These calculated values have been blurred a little, so none is exact.

We consider the B_Ga–C_As complex in zinc blende GaAs, for which the approximate r²SCAN association energy (energy cost of separating the pair) for B_Ga⁰ + C_As⁻ -> (B_Ga-C_As)⁻ is about -0.38 eV.
Q: What is the approximate HSE association energy (energy cost of separating the pair) for Mg_In⁻ + V_In³⁻ -> (Mg_In-V_In)⁴⁻ for Mg on In's site next to a vacancy of In in bixbyite In2O3 (Ia-3) (remark: Mg_In–v_In(-4) may not be converged)? A: about -0.90 eV.
Property: association energy (energy cost of separating the pair) for Fermi energy at the conduction band edge; system: the P_Si–V_Si complex in diamond cubic Si (remark: the host may rearrange around v_Si(-2)); approximate HSE value: 1.20 eV.
System: Al on Hf's site next to Zr on Hf's site in HfO2 (Pca21); functional: approximate HSE; association energy (energy cost of separating the pair) for Fermi energy at the conduction band edge: -0.96 eV.
The association energy (energy cost of separating the pair) for Fermi energy at the valence band edge obtained with approximate HSE for the Si_Hf–Si_Hf complex in HfSiO₄ (I4₁/amd, no. 141) (remark: Si_Hf–Si_Hf(+4) may not be converged; the host may rearrange around Si_Hf(+2)) is 1.3 eV.
Approximate r²SCAN puts the association energy (energy cost of separating the pair) for Hf_Al⁰ + N_O⁻ -> (Hf_Al-N_O)⁻ for Hf on Al's site next to N on O's site in α-Al2O3 (R-3c) at 0.04 eV.
The predicted association energy (energy cost of separating the pair) for Si_La⁺ + Oᵢ²⁻ -> (Si_La-Oᵢ)⁻ for the Si_La–Oᵢ complex in A-La₂O₃, using approximate PBE0, is 1.17 eV.
With exchange and correlation described by approximate HSE, the association energy (energy cost of separating the pair) for Fermi level at the host's own trapped hole's level for the Mg_Ti–Nb_Ti complex in rutile TiO₂ (remark: sensitive to the host's soft mode; the host may rearrange around Mg_Ti–Nb_Ti(+1)) is -0.20 eV.
Modelling the Al_Zr–Fᵢ complex in monoclinic ZrO₂ (remark: Al_Zr–F_i(0) can rearrange into a lower defect; Al_Zr–F_i can rearrange into a lower defect; the host may rearrange around Al_Zr(+1); F_i(+1) can rearrange into a lower defect; F_i can rearrange into a lower defect) with approximate HSE, one finds that the association energy (energy cost of separating the pair) for Fermi level at the host's own trapped hole's level is 1.28 eV.
Estimated association energy (energy cost of separating the pair) for Al_Y⁰ + Si_Y⁻ -> (Al_Y-Si_Y)⁻ for the Al_Y–Si_Y complex in C-type Y₂O₃ (approximate PBE0): about 0.65 eV.
With approximate HSE, the association energy (energy cost of separating the pair) for S_N⁺ + V_B⁰ -> (S_N-V_B)⁺ for the S_N–V_B complex in BN (F4̄3m, no. 216) is 2.2 eV.
